ML-r²SCAN predicts that one antimony and one hafnium atom with their lattice sites swapped in tetragonal hafnium diantimonide (HfSb2) [No. 140] (charge: 0) has an energy to exchange two nearby atoms of 3.90 eV.